Predictions of a model fitted to DFT (not first-principles results):

ML-DFT (r2SCAN) gives the neutral point defect V_O in orthorhombic As3 O9 Sc1 in Pnma, orthorhombic (oxygen-rich environment) a ΔEf of 2.0 eV.
ML-DFT (r2SCAN) predicts that the neutral point defect V_Al in cubic Al16 Os7 Zr6 in Fm-3m, cubic (aluminum-rich environment) has a ΔEf of 2.3 eV.